ML estimates for known or invented materials (not calculations):

| Crystal | Space group | Functional | Formation energy [eV/atom] |
|---|---|---|---|
| PdTeSe | Pmn21 | ML-r2SCAN | -0.3 |
| AlLa2RbO | P4/mmm | ML-r²SCAN+rVV10 | -1.2 |